formula  functional  valence band offset of Si2N2O with respect to FeP2 [eV]
orthorhombic Si2N2O(010) on orthorhombic FeP2(001)  ML-r²SCAN+rVV10 with HSE06 band edges  -1.7